Rough figures, taken from calculations and perturbed at random

{"compound": "monoclinic HfO2", "space_group": "P21/c", "system": "S on O's site next to a vacancy of O", "method": "approximate HSE06", "remark": "a level of S_O–v_O may be missing", "thermodynamic +4/+2 level above the valence band [eV]": 2.19}